These calculated values have been blurred a little, so none is exact.

Property: (2+/+) charge transition level above the VBM; system: Cl on C's site next to vanadium (V, which isn't a vacancy) on Si's site in 4H-SiC (P63mc); approximate DFT (r2SCAN) value: 1.98 eV.
The table lists the approximate r2SCAN+rVV10 with HSE06 band edges band offset CBM(MoTe₂) − CBM(BiBrTe) for the 2D heterostructure MoTe₂/BiBrTe as 0.4 eV.
The approximate r2SCAN+rVV10 with HSE06 band edges result for the band offset CBM(LaOBr) − CBM(HfSSe) of the 2D heterostructure LaOBr/HfSSe is about 2.33 eV.
Applied to a complex of a F substitutional on O and a Sb substitutional on Ge in argutite (GeO₂), approximate hybrid DFT (HSE06) gives the (2+/0) charge transition level above the VBM as about 3.60 eV.
Method: approximate r2SCAN (Ansatz, on VASP's structure); property: change in electron barrier height (ΔΦB,n); structure: Se-doped a-Ti₀.₃₃(Si,Ge)0.67/Si₀.₅Ge₀.₅ contact sample 4 (dopant on Si site 2, plane 3, coordination: 1 Ge + 3 Si); value: -0.18 eV.
Estimated ΔE_seg (bulk reference) for the selenium impurity replacing germanium at site 1, surrounded by 5 Ti and 1 Ge, inside the amorphous Ti₀.₅₀(Si,Ge)0.50 film contacting Si₀.₅Ge₀.₅ (wide sample 3) (approximate r2SCAN (VASP, unrelaxed)): -3.05 eV.
Question: For the interface of Al₀.₈₁₂₅In₀.₁₈₇₅P with Al₀.₂₅In₀.₇₅P, strained to GaAs (001), what is the band offset CBM(In₀.₇₅Al₀.₂₅P) − CBM(In₀.₁₈₇₅Al₀.₈₁₂₅P) in approximate HSE06 with spin–orbit coupling? Answer: about 0.19 eV.
For the segregation energy E_seg from the Si₀.₂₅Ge₀.₇₅ interior for carbon replacing germanium or silicon at the interface between the Ge layer and the Si₀.₂₅Ge₀.₇₅(001) substrate (1.59 × 10¹⁴ atoms per square centimeter) (remark: the alloy is an ordered stand-in), the approximate DFT (r2SCAN) value is about 0.0 eV.
[approximate hybrid DFT (HSE06)] The (+/0) charge transition level below the CBM for Al on In's site in bixbyite In2O3 (Ia-3) is 1.71 eV.
If approximate DFT (r2SCAN) is used for vacancy-assisted diffusion of substitutional Nb on Ag sites in Ag (Fm3̄m, fcc), the resulting activation energy for diffusion is about 1.9 eV.
Checked the approximate hybrid DFT (HSE06) (3+/+) charge transition level above the VBM for a complex of a Hf substitutional on Si and Si on the N site in β-Si₃N₄ (remark: Hf_Si–Si_N(+3) may not be converged) and got 1.39 eV.
